Approximate values from a learned model for possibly hypothetical materials (not simulated directly)

When Sr3Ag5 in R-3m, No. 166 is calculated with ML-r²SCAN+rVV10, the intraband plasma frequency is 3.79 eV.
We ran ML-DFT-r2SCAN on ScTi4Co5 in P4/mmm, No. 123 and found that its intraband plasma frequency is 3.78 eV.
When Mg2Pd3Si2 in R3m, No. 160 is calculated with ML-DFT-r2SCAN, the intraband plasma frequency is 5.59 eV.
When Mg2Ag4AuGa2 in C2/m is calculated with ML-DFT-r2SCAN, the intraband plasma frequency is 6.36 eV.
We ran ML-r²SCAN+rVV10 on Y4CoTe in P21/m, No. 11 and found that its intraband plasma frequency is 1.48 eV.
When Pd2CuIn3 in P-3m1, No. 164 is calculated with ML-DFT-r2SCAN, the intraband plasma frequency is 7.03 eV.
We ran ML-DFT-r2SCAN on Y4HfPd3 in Pmm2 and found that its intraband plasma frequency is 2.77 eV.
We ran ML-DFT-r2SCAN on TiCr5Rh6 in Immm, No. 71 and found that its intraband plasma frequency is 3.15 eV.